ML estimates for materials that may not exist (not simulated directly):

With ML-r2SCAN, we obtain for TiCu2Si2 (I4/mmm) an elastic stiffness constant C<sub>33</sub> of 241 GPa.